Estimated by a model fitted to DFT

Task: estimate the ML-estimated HSE06 result for a substitutional Ag impurity next to a substitutional In impurity in diamond cubic silicon.
Answer: binding energy (positive if they attract) (Ag_Si(+1) + In_Si(-1) → Ag_Si–In_Si(0)) 1.37 eV

Q: What does ML-estimated HSE06 give for Ga at the O position next to a Co interstitial in theta-alumina (space group No. 12)?
A: The binding energy (positive if they attract) (Ga_O(+3) + Co_i(+2) → Ga_O–Co_i(+5)) is -1.55 eV.